Surrogate-model predictions

When scandium replacing zirconium adjacent to a vacancy on the hafnium sublattice in HfZrO4 (Pc) (ordered alloy) is calculated with ML-predicted HSE06 (remark: shallow levels aren't counted), the charge-state transition level (-/2-) referenced to the VBM is 1.85 eV.